Estimated by a model fitted to DFT

estimated r2SCAN+rVV10 predicts that cubic Nb(110) on cubic ZrRh3(100) has a separation work of 5.73 J m⁻².

estimated r2SCAN+rVV10 gives rhombohedral GaGeTe(0001) on InSe(0001) (P63/mmc) a separation work of 0.26 J m⁻².